Properties predicted by machine learning for materials that may not exist (not calculations).

1. cesium zinc fluoride (Cs$_2$Zn$_3$F$_8$) [Cmmm]: ML-DFT (r2SCAN) electron effective mass m* 0.46 m_e
2. C$_{16}$H$_{19}$NO$_3$S [P1]: ML-r2SCAN+rVV10 electron effective mass m* 7.6 m_e
3. TlAuThTe3 [Cmcm]: ML-r2SCAN+rVV10 electron effective mass m* 0.81 m_e
4. TlH$_2$I$_3$ [C2/c]: ML-r2SCAN+rVV10 electron effective mass m* 0.57 m_e
5. yttrium tungsten rhenium oxide (Y$_{16}$W$_7$ReO$_{48}$) [P1]: ML-DFT (r2SCAN) electron effective mass m* 10.2 m_e
6. BaLiMn$_2$V$_2$O$_9$ [P4bm]: ML-r2SCAN+U electron effective mass m* 4.6 m_e
7. C4H8N2S3 [P21]: ML-r2SCAN+rVV10 electron effective mass m* 3.7 m_e
8. LiSr$_2$IO$_6$ [P2$_1$/c]: ML-DFT (r2SCAN) electron effective mass m* 0.71 m_e
9. lithium lead bromide (Li$_3$Pb$_2$Br$_7$) [I4/mmm]: ML-r2SCAN+rVV10 electron effective mass m* 0.44 m_e
10. magnesium manganese fluoride (MgMn$_2$F$_6$) [R$\bar{3}$]: ML-r2SCAN+U electron effective mass m* 0.58 m_e
11. CaMo$_2$O$_5$(SO$_3$)$_2$ [P$\bar{1}$]: ML-r2SCAN+rVV10 electron effective mass m* 4.7 m_e
12. actinium cadmium mercury bromide (Ac$_6$Cd$_2$HgBr$_{24}$) [P2$_1$2$_1$2$_1$]: ML-r2SCAN+rVV10 electron effective mass m* 1.23 m_e
13. AlIn7S8 [P21]: ML-DFT (r2SCAN) electron effective mass m* 0.50 m_e
14. Zn(CH3O2Br2)2·2H2O [C2/c]: ML-r2SCAN+U+rVV10 electron effective mass m* 0.86 m_e
15. C$_4$H$_8$I$_2$CdN$_8$ [P2$_1$/c]: ML-r2SCAN+rVV10 electron effective mass m* 1.52 m_e
16. silver copper indium fluoride (AgCuInF$_6$) [C2/c]: ML-DFT (r2SCAN) electron effective mass m* 22.7 m_e